Predictions of a model fitted to DFT for materials that may not exist (not first-principles results):

At the ML-DFT (r2SCAN) level, Sc2P3C2 (Cmmm) shows a bulk resistivity at room temperature of 26 micro-ohm cm.